Predictions of a model fitted to DFT.

crystal  theory  remark  result
β-Al1.5In0.25Ga0.25O3/β-Al1.25In0.25Ga0.5O3 on β-Al0.5Ga1.5O3(−201)  an ML model of a dielectric-dependent hybrid+SOC  this method failed a lab check  band offset CBM(β-Al₁.₂₅In₀.₂₅Ga₀.₅O₃) − CBM(β-Al₁.₅In₀.₂₅Ga₀.₂₅O₃) -0.2 eV
β-AlIn0.25Ga0.75O3/β-Al1.25In0.25Ga0.5O3 on β-Al1.5Ga0.5O3(001)  an ML model of a dielectric-dependent hybrid+SOC  this method failed a lab check  band offset CBM(β-Al₁.₂₅In₀.₂₅Ga₀.₅O₃) − CBM(β-AlIn₀.₂₅Ga₀.₇₅O₃) 0.1 eV
AgNbO3/LaAl0.75Lu0.25O3 on KSbO3(001)  an ML model of a dielectric-dependent hybrid+SOC  this method failed a lab check  band offset CBM(LaAl₀.₇₅Lu₀.₂₅O₃) − CBM(AgNbO₃) 3.2 eV
K0.5Na0.5TaO3/Sr0.5Ca0.5Sn0.25Ti0.75O3 on KTaO3(001)  an ML model of a dielectric-dependent hybrid+SOC  this method failed a lab check  band offset CBM(Sr₀.₅Ca₀.₅Sn₀.₂₅Ti₀.₇₅O₃) − CBM(K₀.₅Na₀.₅TaO₃) 0.1 eV
LaAlO₃/CaGe₀.₂₅Sn₀.₇₅O₃ heterostructure, strained to PbTiO₃ (001)  an ML model of a dielectric-dependent hybrid+SOC  this method failed a lab check  band offset CBM(CaSn₀.₇₅Ge₀.₂₅O₃) − CBM(LaAlO₃) -1.3 eV
Sr₀.₅Ba₀.₅TiO₃/SrSn₀.₂₅Hf₀.₇₅O₃ heterostructure, strained to Ba₀.₅Sr₀.₅ZrO₃ (001)  an ML model of a dielectric-dependent hybrid+SOC  this method failed a lab check  band offset CBM(SrHf₀.₇₅Sn₀.₂₅O₃) − CBM(Ba₀.₅Sr₀.₅TiO₃) 2.5 eV
β-Al0.5Ga1.5O3/β-Al0.75In0.5Ga0.75O3 on β-Al0.5In0.25Ga1.25O3(010)  an ML model of a dielectric-dependent hybrid+SOC  this method failed a lab check  band offset CBM(β-Al₀.₇₅In₀.₅Ga₀.₇₅O₃) − CBM(β-Al₀.₅Ga₁.₅O₃) -0.5 eV
KSb₀.₂₅Ta₀.₇₅O₃/NaSbO₃ heterostructure, strained to SrGeO₃ (001)  an ML model of a dielectric-dependent hybrid+SOC  this method failed a lab check  band offset CBM(NaSbO₃) − CBM(KTa₀.₇₅Sb₀.₂₅O₃) -0.9 eV
β-Al₁.₂₅In₀.₂₅Ga₀.₅O₃/β-Al₀.₇₅In₀.₅Ga₀.₇₅O₃ heterostructure, strained to β-Al₁.₂₅In₀.₅Ga₀.₂₅O₃ (001)  an ML model of a dielectric-dependent hybrid+SOC  this method failed a lab check  band offset CBM(β-Al₀.₇₅In₀.₅Ga₀.₇₅O₃) − CBM(β-Al₁.₂₅In₀.₂₅Ga₀.₅O₃) -0.6 eV
PbTi₀.₇₅Zr₀.₂₅O₃/Sr₀.₅Ba₀.₅GeO₃ heterostructure, strained to Ba₀.₅Pb₀.₅TiO₃ (001)  an ML model of a dielectric-dependent hybrid+SOC  this method failed a lab check  band offset CBM(Ba₀.₅Sr₀.₅GeO₃) − CBM(PbZr₀.₂₅Ti₀.₇₅O₃) -1.8 eV
CaSn₀.₂₅Zr₀.₇₅O₃/La₀.₅Bi₀.₅Ga₀.₂₅Sc₀.₇₅O₃ heterostructure, strained to LaScO₃ (001)  an ML model of a dielectric-dependent hybrid+SOC  this method failed a lab check  band offset CBM(La₀.₅Bi₀.₅Ga₀.₂₅Sc₀.₇₅O₃) − CBM(CaZr₀.₇₅Sn₀.₂₅O₃) -1.2 eV
β-Al₀.₂₅In₀.₂₅Ga₁.₅O₃/β-Al₁.₅In₀.₂₅Ga₀.₂₅O₃ heterostructure, strained to β-Al₁.₅In₀.₅O₃ (2̄01)  an ML model of a dielectric-dependent hybrid+SOC  this method failed a lab check  band offset CBM(β-Al₁.₅In₀.₂₅Ga₀.₂₅O₃) − CBM(β-Al₀.₂₅In₀.₂₅Ga₁.₅O₃) 0.9 eV